Surrogate-model predictions

Crystal  Functional  Remark  Work of separation [J/m²]
TiAl3(112) covered by Y2C(10-14)  estimated r2SCAN+rVV10  -  2.2
V3Sn(100) covered by TaP(001)  estimated r2SCAN+rVV10  -  4.8
Fm-3m ThP(100) on P-43n Ag3PO4(100)  estimated r2SCAN+rVV10  this method failed a lab check: work of separation  2.3
P6/mmm BaAg5(11-21) on I4/mmm CaO2(001)  estimated r2SCAN+rVV10  this method failed a lab check: work of separation  1
Sr3SnO(100) covered by ScPd3(100)  estimated r2SCAN+rVV10  -  2.1
I41/amd Sn(100) on R-3m SrNiF6(11-20)  estimated r2SCAN+rVV10  this method failed a lab check: work of separation  1.5
Pa-3 CuS2(100) on P4/mmm CuAu(110)  estimated r2SCAN+rVV10  -  1.2
Os(10-10) covered by Zr5Al3C(10-10)  estimated r2SCAN+rVV10  -  4.8
YGe3(001) covered by Pt6Si5(001)  estimated r2SCAN+rVV10  -  2.5
SrTiO3(110) covered by MnAs(10-10)  estimated r2SCAN+rVV10  this method failed a lab check: work of separation  1.2
RuSi(100) covered by GaBO3(10-11)  estimated r2SCAN+rVV10  -  1.4
monoclinic Al2O3(100) covered by DyNiSb(100)  estimated r2SCAN+rVV10  -  0.8